ML-r²SCAN+rVV10 gives CeSCl (No. 61) an effective mass of a hole (m*h) of 35 m_0. ML-r²SCAN+rVV10 predicts that SrHo2Te4 (No. 166) has an effective mass of a hole (m*h) of 0.57 m_0. ML-r2SCAN gives Ca2SiO4(SeO3) (No. 2) an effective mass of a hole (m*h) of 8.2 m_0. ML-r²SCAN+rVV10 predicts that BaZn2Au2F16 (No. 2) has an effective mass of a hole (m*h) of 5.9 m_0. ML-r²SCAN+rVV10 predicts that CsPaOSe2 (No. 6) has an effective mass of a hole (m*h) of 1.51 m_0. ML-r2SCAN predicts that DyTiTaO6 (C2) has an effective mass of a hole (m*h) of 3.4 m_0. ML-r²SCAN+rVV10 predicts that YHICl (P63mc) has an effective mass of a hole (m*h) of 1.26 m_0. ML-r2SCAN predicts that Ca2OClF (No. 67) has an effective mass of a hole (m*h) of 3.6 m_0. ML-r²SCAN+rVV10 predicts that Y3BiS6 (No. 148) has an effective mass of a hole (m*h) of 1.13 m_0. ML-r²SCAN+rVV10 gives CdSb2 (P43212) an effective mass of a hole (m*h) of 0.61 m_0. ML-r²SCAN+rVV10 gives Ge15H19AgBrN3O (P-1) an effective mass of a hole (m*h) of 2.49 m_0. ML-r²SCAN+rVV10 gives Ge2H6O6Cd (P21/c) an effective mass of a hole (m*h) of 3.7 m_0.